Machine-learning estimates, not calculations

ZnS (F-43m), Br_S–V_S complex in the +3 charge state, zinc-blende by estimated HSE06 -> migration barrier 1.67 eV
rhombohedral YOF (R-3m), interstitial vanadium diffusion, q=+5 by ML-estimated HSE -> migration barrier 2.09 eV
ZrSiO4 (I41/amd), Ta atom at an interstitial site in the +5 charge state, zircon-type by ML-predicted r2SCAN -> migration barrier 1.06 eV
HfO2, Fe on interstitial sites carrying total charge +2, monoclinic by surrogate r2SCAN -> migration energy 3.41 eV
rhombohedral LiTaO3, interstitially diffusing As, q = +1 by ML-estimated r2SCAN -> migration enthalpy 1.11 eV
Cu2O, -1 state of the interstitial B atom, cuprite by ML-predicted r2SCAN -> migration energy 0.89 eV
SiC (P63mc), Ta_C bound to a nearest-neighbour C vacancy in the -1 charge state, 4H by surrogate r2SCAN -> energy barrier for diffusion (excluding formation) 4.51 eV
C (Fd-3m), Se hopping via vacancies, diamond-cubic, on C's site, paired with a vacancy of C, charge +1 by surrogate HSE06 -> migration enthalpy 9.56 eV
TiC, Ca(Ti) diffusing via V(Ti), rock-salt by ML-predicted r2SCAN -> kinetic barrier to long-range diffusion 4.71 eV
SnO (P4/nmm), Sr migration by the interstitial mechanism, tetragonal, charge +2 by ML-HSE06 -> long-range migration barrier 0.77 eV
TiO2, 0 state of Fe substituting Ti and migrating via a Ti vacancy, anatase by surrogate r2SCAN -> migration energy 2.31 eV
bulk 2H-MoS2, diffusing P interstitials with charge +1 by ML-estimated HSE06 -> activation energy for migration 0.94 eV
InP, diffusing Ru interstitials in the 0 charge state, zinc-blende by ML-predicted r2SCAN -> diffusion barrier 0.98 eV
CdTe, Sc atom at an interstitial site [+3], zinc-blende by surrogate r2SCAN -> energy barrier for diffusion (excluding formation) 0.99 eV
BeO, 0 state of Ti(Be) diffusing via V(Be), wurtzite by ML-estimated HSE06 -> long-range migration barrier 2.71 eV
SnO2 (P42/mnm), Y on the Sn site paired with a Sn vacancy in charge state -5, rutile by ML-estimated r2SCAN -> activation energy for migration 2.74 eV
YF3 (Pnma), S_F-V_F pair in charge state 0, orthorhombic by ML-estimated r2SCAN -> rate-limiting migration barrier 1.04 eV
ZnSe, +2 state of Te on the Se site paired with a Se vacancy, zinc-blende by ML-estimated r2SCAN -> migration energy 1.71 eV
TiSi2 (Fddd), Re on Ti moving with a neighbouring V_Ti, C54 by ML-predicted r2SCAN -> migration enthalpy 4.79 eV
GaN, interstitial Co atom, q = +3, wurtzite by estimated r2SCAN -> energy barrier for diffusion (excluding formation) 2.2 eV
Co, As_Co-V_Co pair, hcp by ML-predicted r2SCAN -> rate-limiting migration barrier 0.79 eV
zinc-blende BAs, Sr_B + V_B complex, q = 0 by ML-estimated r2SCAN -> energy barrier for diffusion (excluding formation) 3.62 eV
Al2O3, P_O bound to a nearest-neighbour O vacancy in the +1 charge state, θ-phase by surrogate r2SCAN -> migration barrier 2.81 eV
Ga2O3 (C2/m), +1 state of interstitial Pt atoms, β-phase by estimated HSE06 -> migration enthalpy 0.63 eV
Sc2O3 (Ia-3), C interstitial in charge state 0, bixbyite by estimated r2SCAN -> migration barrier 2.13 eV
GaP (F-43m), Ta interstitial in the +1 charge state, zinc-blende by ML-estimated HSE06 -> energy barrier for diffusion (excluding formation) 1.45 eV
Si2N2O, C interstitial with charge +4, orthorhombic by estimated HSE06 -> energy barrier for diffusion (excluding formation) 1.76 eV
ZnO (P63mc), interstitial molybdenum diffusion, wurtzite, charge 0 by surrogate r2SCAN -> migration enthalpy 1.21 eV
bulk 2H-WSe2, vanadium interstitial migration, 2+ charge state by estimated r²SCAN -> migration barrier 1.48 eV
CoSi2, Ba_Si-V_Si pair, fluorite-type by surrogate r2SCAN -> diffusion barrier 2.43 eV
Y3Al5O12 (Ia-3d), +5 state of Ta in interstitial configuration, garnet by ML-estimated r2SCAN -> migration barrier 1.81 eV
MgO, Sb(i) in charge state +3, rock-salt by ML-estimated HSE06 -> migration enthalpy 2.16 eV